Estimates, from a fitted model

# ML-estimated band-gap energy [eV]; ML-estimated highest Γ-point phonon frequency [cm⁻¹]; ML-estimated formation enthalpy [eV/atom]
LiMn0.2Mg0.8VO4: 2.34 900 -2.61
Cmcm CsZrNiS3: 0.89 382 -1.43
rubidium calcium bromide: 6.45 207 -2.29
In5Ga3Te12: 1.07 221 -0.49
LiNb2.4Ta0.6Bi4O12: 3.10 853 -2.13
V2GeO6: 1.16 841 -2.32
R-3m BaTa2Se3(PSe4)2: 1.33 473 -0.69
FeGe3S9Si: 2.03 565 -0.56
KMgN: 1.84 506 -0.45
BaCo0.97Zn0.03SO: 1.31 587 -1.84
Li0.8Ag0.2AlSe2: 3.32 434 -1.16
RbMg3Zn9SbTe15: 1.61 280 -0.65
Gd0.7Sb1.3Te1.7Se1.3: 0.40 189 -0.73
tetragonal BiNaOSe (P4/nmm, No. 129): 1.08 450 -1.11
KDy0.7Tb0.3H2C2SO9: 6.13 2277 -1.94
strontium nitride: 0.99 426 -0.70
Ca2ScFeO5: 2.19 724 -3.03
Sr3Nb6Si4O26: 3.75 1112 -3.07
CdSe0.28O0.72: 1.54 437 -1.13
K5CrCl8: 3.11 295 -2.03
Sb2O6S0.92Mo0.08: 2.98 1156 -1.49
PbBi0.59As1.41Te4: 0.31 170 -0.18
KTaCuS3: 1.22 384 -1.13
Cd4Sb2Br3: 1.87 186 -0.56
Cs3Sb0.47Bi1.53Cl9: 2.92 305 -1.61
Cd0.85Zn0.15Te: 1.61 172 -0.52
Bi2Ge3S6: 1.09 352 -0.40
Bi0.7Fe0.3SbTe3: 0.15 168 -0.15
Li2SiWO6: 4.15 1035 -2.58
TlAsP2S6: 2.31 599 -0.35
Be0.25Te2W0.75: 0.21 433 -0.15
Ni0.99Fe0.01O: 3.76 425 -1.25